Surrogate-model predictions

When TiO(001) on a SrSn(010) substrate is calculated with estimated r2SCAN+rVV10, the work of separation W_sep is 1.29 J/m^2. When FeNi3(100) on a CrB(111) substrate is calculated with estimated r2SCAN+rVV10, the work of separation W_sep is 5.29 J/m^2. When the NiGe(011)/Pt(001) interface is calculated with estimated r2SCAN+rVV10 (remark: this method has passed no lab check, and failed one on pairs that react), the work of separation W_sep is 3.71 J/m^2. We ran estimated r2SCAN+rVV10 on Zr3Al3C5(0001) on an YH2(111) substrate and found that its work of separation W_sep is 1.69 J/m^2. When CrB4(001) on an In(110) substrate is calculated with estimated r2SCAN+rVV10, the work of separation W_sep is 2 J/m^2. When Fm-3m Co2MnSn(100) on P63/mmc Hf(10-11) is calculated with estimated r2SCAN+rVV10, the work of separation W_sep is 4.79 J/m^2. We ran estimated r2SCAN+rVV10 on FeAl3Si2(001) on a ZrCoBi(110) substrate (remark: this method failed a lab check: work of separation) and found that its work of separation W_sep is 2.61 J/m^2. We ran estimated r2SCAN+rVV10 on TbHg(111) on a NbBO4(110) substrate (remark: this method failed a lab check: work of separation) and found that its work of separation W_sep is 2.46 J/m^2. We ran estimated r2SCAN+rVV10 on Ir(111) on a Zr3O(10-11) substrate and found that its work of separation W_sep is 4.78 J/m^2. We ran estimated r2SCAN+rVV10 on Fm-3m BaO(100) on P42/nmc ZrO2(001) and found that its work of separation W_sep is 0.47 J/m^2. When LaZn5(11-21) on a RuAl2(111) substrate is calculated with estimated r2SCAN+rVV10 (remark: this method failed a lab check: work of separation), the work of separation W_sep is 2.46 J/m^2. When Ti2N(210) on a BaPdS2(110) substrate is calculated with estimated r2SCAN+rVV10 (remark: this method failed a lab check: work of separation), the work of separation W_sep is 2.55 J/m^2.